{"compound": "sodium calcium vanadium oxide (Na2CaV4O12)", "space_group": "P4/nbm, #125", "method": "ML-r²SCAN", "modulus of elasticity in shear [GPa]": 29.6}
{"compound": "intermetallic LaAuZn", "space_group": "Pnma, #62", "method": "ML-r²SCAN+rVV10", "modulus of elasticity in shear [GPa]": 20.2}